Rough figures, taken from calculations and perturbed at random

m-hafnium dioxide, C-Cu pair (C_O–Cuᵢ) | approximate HSE06 hybrid DFT (remark: a level of C_O–Cu_i may be missing) | complex binding energy (neutral pair from neutral constituents, energy released on pairing): 4.43 eV